1. fresnoite (Ba2TiSi2O8), H interstitial, in the growth that favours it most: ML-r2SCAN with HSE06 band edges (remark: further charges may be stable) defect formation energy at mid-gap 0.5 eV
2. Ra3Zr2O7 in P-1: ML-r2SCAN0 ε_inf 3.8
3. NaGd4S5 in I4/m: ML-r2SCAN meta-GGA Drude plasma energy ħΩ_p 3.6 eV
4. Zr4TaIn3 in I4/mmm: ML-r2SCAN meta-GGA bulk modulus B 113 GPa